Properties predicted by machine learning for materials that may not exist (not simulated directly).

Crystal & Symmetry & System & Theory & Remark & Result \\
\hline
BaTiO$_{4}$ (barium titanium oxide) & Pbcn, No. 60 & (011) facet, from the bulk band edges & ML-r2SCAN+U & - & valence band maximum below the vacuum level 5.17 eV \\
KNaPrNbO5 & P4/nmm & - & ML-r2SCAN and HSE06 & - & total (electronic + ionic) dielectric constant 12.5 \\
Hf$_{3}$Ni$_{2}$Si$_{3}$ (hafnium nickel silicide) & Cmcm, No. 63 & - & ML-GGA-PBEsol & - & predicted VBM–CBM gap 0.00 eV \\
Re$_{4}$Si$_{7}$ (rhenium silicide) & P$\bar{4}$c2, No. 116 & (112) facet & ML-r²SCAN & - & surface energy σ 2.24 J m⁻² \\
Al$_{2}$O$_{3}$ with a crystalline PtTiC$_{2}$ overlayer, with 2 O/nm² at the interface & - & - & ML-r²SCAN & a learned potential made the glass; this method failed a lab check & EWF 4.19 eV \\
Sr$_{4}$TiO$_{3}$ (strontium titanium oxide) & P2$_{1}$/m, No. 11 & (103) facet & an ML model of the study of adsorption in HSE06+D4 (starting from r2SCAN's structures) & - & H adsorption energy (HSE06+D4) -1.07 eV \\
amorphous Te45Se55 & - & - & ML-r2SCAN+rVV10 & a learned potential made the glass & ΔE$_{f}$ 0.09 eV atom⁻¹ \\
SmV$_{3}$O$_{9}$ (samarium vanadium oxide) & P2$_{1}$/m, No. 11 & vacant vanadium site & ML-HSE & further charges may be stable; 4f levels left out & acceptor level (0/1-) above E$_{v}$ 2.07 eV \\